| compound | space group | system | method | remark | formation energy with Fermi level in mid gap [eV] |
|---|---|---|---|---|---|
| Fe5 Li10 Mg3 Ni2 O20 | P2/c | Pb_{Mg} defect, in the growth that favours it most | ML-r2SCAN with HSE06 band edges | further charges may be stable | 1.34 |
| Hg1 Mg2 Te3 | Cc | H_{i} defect, in the growth that favours it most | ML-r2SCAN+rVV10 with HSE06 band edges | further charges may be stable | 1.76 |